Neural-network predictions for known or invented materials.

| compound | space group | case | theory | remark | result |
|---|---|---|---|---|---|
| MgSb2Se2S2 | Pnma, No. 62 | (001) slab | ML-DFT-r2SCAN | - | surface formation energy 0.13 J/m^2 |
| NbNi3 on Si(001), with segregated F | - | - | ML-r²SCAN with HSE06 band edges | this method failed a lab check | Schottky barrier Φn 0.55 eV |
| Ti8C2N3 | C2/m, No. 12 | - | ML-DFT-r2SCAN | - | B0 201 GPa |
| Mg3Mn(BF4)8 | P2/m | - | ML-r²SCAN+rVV10 | - | mh* 48 m_0 |
| Al3MgHf2 | P63/mmc, No. 194 | - | ML-DFT-r2SCAN | - | predicted bandgap energy 0.00 eV |
| Y0.5Bi0.5ScO3/KTaO3 on SrTiO3(001) | - | - | an ML model of a dielectric-dependent hybrid+SOC | this method failed a lab check | VBM of the first layer relative to the second layer 1.19 eV |
| amorphous Co77P15Hf5Si3 | - | - | ML-DFT-r2SCAN | a learned potential made the glass; the modulus is about 15% above a fully relaxed glass's | Young's modulus E 163 GPa |
| Na3SrMnN3 | Pa-3 | - | ML-DFT (LDA) | - | B0 64 GPa |
| WSn3C4 | R-3m, No. 166 | (01-18) slab | ML-DFT-r2SCAN | - | *CH3 adsorption energy ΔE from r2SCAN 0.15 eV |
| Rh5Zn2 | C2/m, No. 12 | (31-1) slab | ML-RPBE | - | RPBE adsorption energy of O 0.51 eV |
| Co5Sr6O15 | R32, No. 155 | - | ML-DFT-r2SCAN | - | shear modulus μ 58 GPa |
| Ga2Si2O7 | C2/c, No. 15 | (11-1) slab, from the bulk band edges | ML-DFT-HSE06 | - | E_vac − E_VBM 9.39 eV |
| VGa4LiO8 | R-3, No. 148 | - | ML-r²SCAN+U | - | effective mass of electrons 12.2 m_0 |
| Ru (0001)/HfGeO4 (112) (scheelite structure) interface | - | - | ML-r²SCAN+rVV10 | this method failed a lab check | ideal work of separation 2.12 J/m^2 |
| a-Ca-Sr-O-N (cation ratio Ca:Sr = 59:41, N/(N+O) = 0.36) | - | - | ML-DFT-r2SCAN | a learned potential made the glass | static k value 15.7 |
| a-Al0.37La0.32Hf0.21Zr0.1Ox | - | - | ML-r²SCAN+rVV10 | a learned potential made the glass | density (d) 5.95 g/cm^3 |